Al₀.₀₆₂₅Ga₀.₉₃₇₅As₀.₁₈₇₅Sb₀.₈₁₂₅/Ga₀.₁₈₇₅In₀.₈₁₂₅As, coherently strained to (001)-oriented GaSb was studied in ML-HSE06+SOC (remark: this method failed a lab check), where its Ec(In₀.₈₁₂₅Ga₀.₁₈₇₅As) - Ec(Al₀.₀₆₂₅Ga₀.₉₃₇₅As₀.₁₈₇₅Sb₀.₈₁₂₅) equals -0.69 eV.
Within ML-GW (G0W0@r²SCAN), stephanite (Ag₅SbS₄) is found to have an estimated band gap of 1.46 eV.
Within ML-r²SCAN with HSE06 band edges, O vacancy in Sc3TlO6 (space group R-3) (remark: further charges may be stable) is found to have a trap level Et − Ev (+1/0) of 2.31 eV.
Within ML-r²SCAN+rVV10, Ba2ZrTeSe2S (space group C2/m) is found to have an electron effective mass of 0.32 m0.
Within ML-r2SCAN, BeV₂O₆ (beryllium vanadium oxide) (space group I4₁/acd, No. 142) is found to have a direction-averaged phonon thermal conductivity of the isotopically pure crystal at 300 K from the Boltzmann transport equation with r2SCAN of 2.59 W/(m·K).
A S antisite on the Mg site (S_Mg) in Mg₃CoS₂O₈ (space group Pnma, No. 62) (in the growth that favours it most) was studied in ML-r²SCAN with HSE06 band edges (remark: further charges may be stable), where its midgap formation energy equals 2.73 eV.
Within ML-r²SCAN+rVV10 with HSE06 band edges, P213 PdGa(100) on Fm-3m CaO(100), fit 2 (remark: this method failed a lab check) is found to have an n-SBH of 2.53 eV.
amorphous Si62Al31Y7 oxynitride with 40% N was studied in an ML model of a learned potential, where its mass density equals 2.98 g/cc.